Estimated by a model fitted to DFT

crystal & symmetry & system & theory & remark & result \\
\hline
alpha-quartz SiO2 & - & B–Cr defect pair (B_{Si}–Cr_{i}) & ML-predicted HSE06 & shallow levels aren't counted & transition level above valence band (+1/0) 4.25 eV \\
monoclinic HfO2 & - & Cu–vacancy defect pair (Cu_{Hf}–V_{O}) & ML-predicted HSE06 & shallow levels aren't counted & transition level below conduction band (+2/+1) 5.24 eV \\
InGaZnO4 & P2/m & Ta migration by the interstitial mechanism, ordered crystalline, charge +2 & estimated r2SCAN & - & migration barrier 1.08 eV \\
β-Ga2O3 & C2/m & Na on Ga's site next to interstitial H & ML-predicted HSE06 & - & binding energy (positive if they attract) (Na_Ga(-2) + H_i(+1) → Na_Ga–H_i(-1)) 1.4 eV \\
zinc-blende GaSb & F-43m & Be on Ga's site next to Y on Ga's site & ML-predicted HSE06 & - & binding energy (positive if they attract) (Fermi level at the valence band's top) 0.12 eV \\
rutile (TiO2) & - & F–Na defect pair (F_{O}–Na_{i}) & surrogate HSE06 & - & binding energy (positive if they attract) (F_O(+1) + Na_i(+1) → F_O–Na_i(+2)) -0.05 eV \\
GaN (gallium nitride) & - & As–Cl defect pair (As_{Ga}–Cl_{N}) & ML-predicted HSE06 & - & binding energy (positive if they attract) (Fermi level at mid-gap) -0.93 eV \\
AlN (aluminum nitride) & - & Ge–Mn defect pair (Ge_{Al}–Mn_{Al}) & ML-HSE06 & shallow levels aren't counted & transition level above valence band (+2/+1) 0.8 eV \\
2H-WSe2 & - & vacancy–Mn defect pair (V_{W}–Mn_{i}) & estimated HSE06 & shallow levels aren't counted & transition level below conduction band (-1/-2) 0.02 eV \\
diamond (C) & - & N–N defect pair (N_{i}–N_{i}) & ML-estimated HSE06 & - & binding energy (positive if they attract) (N_i(0) + N_i(+1) → N_i–N_i(+1)) 3.87 eV \\
zinc-blende SiGe & F-43m & Al on Si's site next to P on Si's site, an ordered alloy & ML-HSE06 & - & binding energy (positive if they attract) (Fermi level at the valence band's top) 0.31 eV \\
sapphire (Al2O3) & - & Hf–Nb defect pair (Hf_{Al}–Nb_{Al}) & estimated HSE06 & - & binding energy (positive if they attract) (Hf_Al(0) + Nb_Al(-1) → Hf_Al–Nb_Al(-1)) 1.84 eV \\
rhombohedral LaAlO3 & No. 167 & Mn_{i} migration, +1 charge state & surrogate r2SCAN & - & migration barrier 1.22 eV \\
4H-SiC & P63mc & Ba on C's site next to Zn on Si's site & ML-estimated HSE06 & - & binding energy (positive if they attract) (Ba_C(+2) + Zn_Si(-1) → Ba_C–Zn_Si(+1)) 2.7 eV \\
bixbyite In2O3 & No. 206 & Al–Cu defect pair (Al_{In}–Cu_{i}) & ML-predicted HSE06 & shallow levels aren't counted & transition level above valence band (+2/+1) 1.58 eV \\
monoclinic ZrO2 & - & Ba–Ta defect pair (Ba_{Zr}–Ta_{Zr}) & ML-estimated HSE06 & - & binding energy (positive if they attract) (Ba_Zr(0) + Ta_Zr(+1) → Ba_Zr–Ta_Zr(+1)) 0.22 eV \\
2H-MoS2 & P63/mmc & F on S's site next to interstitial Ni & ML-estimated HSE06 & shallow levels aren't counted & transition level above valence band (+1/0) 0.62 eV \\
rutile SnO2 & - & Sb–C defect pair (Sb_{Sn}–C_{i}) & estimated HSE06 & - & binding energy (positive if they attract) (Sb_Sn(+1) + C_i(0) → Sb_Sn–C_i(+1)) 0.3 eV \\
zinc-blende ZnS & No. 216 & V_{Zn}-mediated W_{Zn} diffusion, +2 charge state & surrogate r2SCAN & - & migration barrier 2.03 eV \\
Y2O3 & Ia-3 & Ar migration by the interstitial mechanism, bixbyite, charge 0 & surrogate r2SCAN & - & migration barrier 1.35 eV \\
CaF2 & Fm-3m & Hf migration by the vacancy mechanism, fluorite-type, on Ca's site, paired with a vacancy of Ca, charge 0 & ML-HSE06 & - & migration barrier 2.83 eV \\
ceria (CeO2) & - & In–Nb defect pair (In_{Ce}–Nb_{Ce}) & estimated HSE06 & - & binding energy (positive if they attract) (between neutral defects) 2.85 eV \\
zinc-blende BAs & No. 216 & V_{B}-mediated Ge_{B} diffusion, +2 charge state & estimated r2SCAN & - & migration barrier 4.18 eV \\
2H-WS2 & No. 194 & In–Ta defect pair (In_{W}–Ta_{W}) & ML-predicted HSE06 & shallow levels aren't counted & transition level below conduction band (-1/-2) 1.13 eV \\